ML estimates for known or invented materials.

We ran ML-r2SCAN meta-GGA on MgV7In44GaSe7 (space group P-6m2) and found that its stiffness matrix element C12 is 36 GPa.
When Fe3Ru3AlGe2 (space group P-62m) is calculated with ML-r2SCAN meta-GGA, the dip reflectivity R_dip is 52 %.
When C8H6Br2Ni2N4 (space group P21/c) is calculated with ML-r²SCAN+rVV10, the Pugh's ratio B/G is 2.1.
When Ag7Ga (space group Fm-3m) is calculated with ML-r2SCAN meta-GGA (remark: probably metallic, and in good metals electrons carry most of the heat), the minimal lattice thermal conductivity (k_min) is 0.60 W m⁻¹ K⁻¹.
We ran ML-r2SCAN meta-GGA on ScAgSb2 (space group P4/nmm) and found that its ε2^inter(1.25 eV) is 22.
When MgZn3Al4B4O16 (space group P2_1/c) is calculated with ML-r2SCAN meta-GGA, the predicted derivative of the band gap with respect to ln V is -5.4 eV.
When CdBeO2 (space group Pna21) is calculated with ML-r2SCAN meta-GGA, the hole effective mass along c is 2.6 m_e.
When AgNiGaH6 (space group C2/c) is calculated with ML-r²SCAN and HSE06, the combined IR intensity of all vibrational modes is 6953 km/mol.